Predictions of a model fitted to DFT for real and hypothetical materials (not first-principles results):

At the ML-r2SCAN+rVV10 and r2SCAN level, Na₂In₂TeSe₃ (C2) shows a max. piezo charge constant d (shear mode) of 31 pC/N.